Provenance: each value below was estimated by a machine-learned model emulating the named method, and none was calculated or measured. Some random noise has been added.

For Ga on Si(001) with As substituting for Si at the interface (remark: an idealized interface), the bulk-to-interface transfer energy (dopant energy at the best interface site minus that in the semiconductor) expected from ML-estimated r2SCAN is about -1.2 eV.
[ML-estimated HSE06] The pairwise binding energy for a defect pair in monoclinic ZrO2 with Be at a site normally held by Zr next to a vacant Zr site (remark: all defects neutral) is about -0.4 eV.
What does ML-estimated r2SCAN give for the interface segregation energy (referenced to the dopant inside the semiconductor, negative if the best interface site attracts it) of N at an interstitial site where GdSi2 meets Si(110) (remark: an idealized interface)? -2.9 eV.
Checked the ML-estimated r2SCAN segregation energy (best interface site versus semiconductor bulk, negative values favour pile-up) for the Sc3Si5/SiGe(001) interface with the Co_i defect (remark: an idealized interface) and got -2.7 eV.
The entry for SiGe, ordered as zinc blende (the real alloy is random) with Cd occupying one Si site sitting right next to Zr substituting for Si records the ML-estimated HSE06 pairing energy (isolated neutral defects minus neutral pair, positive if bound) as 1.30 eV.
Question: For substitutional Si on the O site adjacent to the C-on-O substitution in BeO, what is the association energy (energy released on pairing, with all species neutral) in ML-estimated HSE06? Answer: about 4.9 eV.
